Surrogate-model predictions

At the surrogate HSE06 level, the (H$_\text{i}$–Sr$_\text{Cu}$) defect complex in cuprite (Cu$_{2}$O) shows a complex binding energy (Fermi level at the valence band maximum, isolated defects minus complex) of -0.05 eV.
At the ML-HSE06 level, interstitial Co next to interstitial H in C (space group Fd-3m) shows a complex binding energy (neutral defects, isolated defects minus complex) of 2.79 eV.
At the ML-HSE06 level, the (Li$_\text{Si}$–C$_\text{Si}$) defect complex in alpha-quartz SiO$_{2}$ (space group P3$_{2}$21) shows a complex binding energy (neutral defects, isolated defects minus complex) of 1.6 eV.
At the ML-HSE06 level, the (La$_\text{Ga}$–Cd$_\text{Ga}$) defect complex in Ga1 N1 shows a complex binding energy (Cd$_\text{Ga}$′ + La$_\text{Ga}^{×}$ ⇌ (Cd$_\text{Ga}$–La$_\text{Ga}$)′, isolated defects minus complex) of 0.03 eV.